Neural-network predictions for known or invented materials (not first-principles results)

[ML-r²SCAN with HSE06 band edges] Ba2CaMoO6 in P21/c, Tb on Ca's site (remark: further charges may be stable; 4f levels left out): transition level above valence band (+1/0) = 3.2 eV
[ML-DFT (r2SCAN)] Ti₂SiC(0001) in No. 166: surface energy = 2.6 J/m²